Machine-learning estimates, not calculations

crystal & space group & case & theory & remark & result \\
\hline
polar orthorhombic HfO$_{2}$ & Pca2$_{1}$, orthorhombic & Mg–Na complex ($\mathrm{Mg_{Hf}}$–$\mathrm{Na_{Hf}}$) & ML-predicted HSE06 hybrid DFT & - & binding energy (positive if they attract) (Mg_Hf(-2) + Na_Hf(-1) → Mg_Hf–Na_Hf(-3)) 0.45 eV \\
alpha-Al$_{2}$O$_{3}$ & R$\bar{3}$c, rhombohedral & O–vacancy complex ($\mathrm{O_{Al}}$–$\mathrm{V_{O}}$) & surrogate HSE06 hybrid DFT & shallow levels aren't counted & transition level below conduction band (-2/-3) 2.18 eV \\
CSi & P6$_{3}$mc, hexagonal & migration of the Co interstitial, 4H, +1 charge state & ML-HSE06 hybrid DFT & - & migration barrier 2.26 eV \\